PbInIrO6 (space group P-31c) by ML-DFT-r2SCAN -> vibrational energy at 0 K 59.9 meV atom⁻¹